ML-r²SCAN predicts that Sc/In site exchange in In4Sc (Ccce, No. 68) (charge: 0) has a swap energy ΔE_swap for two nearby atoms of 1.03 eV.
an ML model of a dielectric-dependent hybrid+SOC gives β-Al1.5In0.5O3/β-Al1.5Ga0.5O3 on β-Ga2O3(010) (remark: this method failed a lab check) a barrier height for electrons going from β-Al1.5In0.5O3 to β-Al1.5Ga0.5O3 of 0.66 eV.
ML-r2SCAN+U+rVV10 predicts that MoTlRb2Br6 (Immm, No. 71) has a CBM effective mass of 1.38 m_0.
an ML model of a dielectric-dependent hybrid+SOC predicts that the KNb0.75Ta0.25O3–SrHfO3 heterointerface, (001) orientation, at the in-plane lattice constant of SrTiO3 (remark: this method failed a lab check) has a barrier height for electrons going from KTa0.25Nb0.75O3 to SrHfO3 of 3.02 eV.
ML-r2SCAN+rVV10 with HSE06 band edges gives Cd on S's site in Ag4CdSi2S7 (P-1) (in the growth that favours it most) (remark: further charges may be stable) a formation energy ΔE_f with the Fermi level at the center of the bandgap of 2.75 eV.
ML-HSE06+SOC predicts that the GaSb0.375As0.625–Al0.3125Ga0.6875As0.8125P0.1875 heterointerface, (110) orientation, at the in-plane lattice constant of In0.3125Al0.6875As (remark: this method failed a lab check) has a barrier height for holes going from GaAs0.625Sb0.375 to Al0.3125Ga0.6875As0.8125P0.1875 of 0.52 eV.
ML-r²SCAN gives a neutral Mg vacancy in Gd2MgGa (Amm2) (Mg-rich) a formation enthalpy of 1.19 eV.
ML-r2SCAN+rVV10 with HSE06 band edges predicts that the SiGe(110) [F-43m]/Xe(110) [Fm-3m] heterojunction has a barrier height for holes going from SiGe to Xe of 3.22 eV.
ML-r²SCAN predicts that Lu2C3N6 (P6_322, No. 182) has a shear modulus G of 28.0 GPa.
ML-r²SCAN gives HfSi2P6O21 (Pa-3, No. 205) a CBM effective mass of 1.44 m_0.
ML-r²SCAN gives TlHV2O6 (C2/c) a hole effective mass of 3.8 m_0.
ML-r2SCAN+rVV10 predicts that a neutral vacancy on the Se sublattice in Rh2Si2Se (P-1, No. 2) (Se-rich chemical potentials) has a formation enthalpy of 2.73 eV.
ML-r2SCAN+rVV10 predicts that amorphous B44Fe36Ni20 oxide (remark: a learned potential made the glass) has a volumetric mass density of 3.75 g/cc.
ML-r2SCAN+rVV10 gives non-crystalline CTeOH (atomic ratio C:Te:O:H = 43:17:10:30, 2.336 g/cc) (remark: a learned potential made the glass) an energy of formation ΔE_f of 0.02 eV/atom.
ML-r2SCAN+rVV10 predicts that AuBiPbS3 (R3m, No. 160) has an average lattice thermal conductivity κ_L at 300 K without isotope scattering (Boltzmann transport equation, r2SCAN) of 1.05 W m⁻¹ K⁻¹.
ML-r²SCAN gives Na2MnHfO4 (Pnnm) an estimated E_g of 1.94 eV.
ML-r²SCAN predicts that Tc2Sc2Hf7TeO23 (Cc, No. 9) has a formation enthalpy of -3.14 eV/atom.
ML-r2SCAN+rVV10 with HSE06 band edges predicts that Mg(0001) deposited on Ti-ended CaTiO3(010) (orthorhombic perovskite structure) has a Φ_Bn of 0.07 eV.
ML-r²SCAN predicts that ZrTi3N (P2/m, No. 10) has a formation enthalpy of -0.83 eV/atom.
an ML model of a dielectric-dependent hybrid+SOC gives the β-Al0.75In0.5Ga0.75O3–β-Al1.5In0.25Ga0.25O3 heterointerface, (010) orientation, at the in-plane lattice constant of β-Ga2O3 (remark: this method failed a lab check) a barrier height for holes going from β-Al0.75In0.5Ga0.75O3 to β-Al1.5In0.25Ga0.25O3 of 0.23 eV.
ML-r2SCAN+rVV10 gives AuIn2(111)/monolayer h-BN a W_ad (unrelaxed) of 0.28 J/m^2.
ML-r2SCAN+rVV10 gives non-crystalline Si23.2Zr8.4B2O66.3 (remark: a learned potential made the glass) a Young's modulus of elasticity of 66 GPa.
ML-r²SCAN gives Pd9Ag2CuZn2La (R-3m, No. 166) a formation enthalpy of -0.37 eV/atom.
ML-r²SCAN gives Zr4N3S (P6_3/mmc, No. 194) a formation enthalpy of -1.87 eV/atom.
ML-HSE06 gives NpPtNaO6 (P2/m, No. 10) an estimated E_g of 1.84 eV.
ML-GGA-PBEsol gives Rh4ScB4 (I4_1/acd, No. 142) an estimated E_g of 0.00 eV.
ML-r2SCAN+U gives Ba4Y2Co2Se5O5 (Cc) a CBM effective mass of 16.4 m_0.
ML-r²SCAN predicts that Rh5Sn2Zn3Ca10 (I4mm, No. 107) has a formation enthalpy of -0.47 eV/atom.
ML-PBEsol+SOC predicts that Pb3Ca2 (P4/mbm, No. 127) has an electron-phonon resistivity at 300 K of 48 uOhm cm.
ML-r2SCAN+rVV10 predicts that non-crystalline B18.5Mg15.1Al9.5O57 (remark: a learned potential made the glass) has a Young's modulus of elasticity of 89 GPa.
ML-r2SCAN+rVV10 predicts that AlGaN2(100) [Pmc2_1] [wurtzite (11-20)]/CaP(10-10) [P-62m] (remark: this method failed a lab check) has an interface separation energy of 1.71 J/m^2.
ML-r²SCAN gives a crystalline AgC gate electrode on a-ZrO2, interfacial oxygen 7 nm⁻² (remark: a learned potential made the glass) a W_sep (unrelaxed) of 2.84 J/m^2.